## Er3GaS7 [R3]
ML-r²SCAN results
remark: 4f levels left out
non-SOC r2SCAN band gap: 1.84 eV

## Cs3O4At [Imm2]
ML-r²SCAN results
non-SOC r2SCAN band gap: 2.53 eV

## Y2WO6 [Pmn2_1]
ML-r²SCAN results
non-SOC r2SCAN band gap: 3.53 eV

## Bi2Cr3O12 [Fddd]
ML-r²SCAN results
non-SOC r2SCAN band gap: 2.01 eV

## Rb3LaBi2S6 [C2/m]
ML-r²SCAN results
non-SOC r2SCAN band gap: 2.57 eV

## Ra(AlF4)Cl [P-43m]
ML-r²SCAN results
non-SOC r2SCAN band gap: 6.50 eV

## Ca4GeP4 [P4_2/nmc]
ML-r²SCAN results
non-SOC r2SCAN band gap: 0.35 eV

## Sr2HfSnO6 [Fm-3m]
ML-r²SCAN results
non-SOC r2SCAN band gap: 4.86 eV

## Pb5H9CdClN2S3 [P-1]
ML-r²SCAN results
non-SOC r2SCAN band gap: 2.09 eV

## RaAg8Te5 [P2_1/m]
ML-r²SCAN results
non-SOC r2SCAN band gap: 0.33 eV

## Fr2MgCu(SN)6 [Fm-3m]
ML-r²SCAN results
non-SOC r2SCAN band gap: 0.41 eV

## Li3CuI4 [R3m]
ML-r²SCAN results
non-SOC r2SCAN band gap: 2.93 eV